Neural-network predictions for real and hypothetical materials (not simulated directly):

| formula | symmetry | case | functional | surface energy per unit area [J m⁻²] |
|---|---|---|---|---|
| CaCuSn | P4/nmm | (101) surface | ML-r2SCAN | 0.80 |
| (010)-oriented MoRhCu surface | Imm2 | - | ML-r2SCAN | 2.46 |
| (01-12)-oriented SrZnAs2 surface | R-3m | - | ML-r2SCAN | 0.48 |
| (010)-oriented Ga2AlVO6 surface | C2/c | - | ML-r2SCAN+U | 1.50 |
| LaAlO | Cmcm | (010) surface | ML-r2SCAN+D4 | 0.87 |
| MgZn4ScAlO8 | R3m | (11-20) surface | ML-r2SCAN | 1.31 |
| (110)-oriented NaScI4 surface | P2/c | - | ML-r2SCAN | 0.10 |
| (100)-oriented KLaTiNbO6 surface | F-43m | - | ML-r2SCAN | 1.12 |
| (10-17)-oriented NaCd4P3 surface | R-3m | - | ML-r2SCAN+rVV10 | 0.62 |
| (101)-oriented Ag2CuTaSe4 surface | P-42m | - | ML-r2SCAN+rVV10 | 0.52 |
| (211)-oriented Mn6Al5Si6 surface | I4mm | - | ML-r2SCAN+rVV10 | 2.28 |
| (12-3)-oriented SrHg3As6O18Br2 surface | P1 | - | ML-r2SCAN+rVV10 | 0.53 |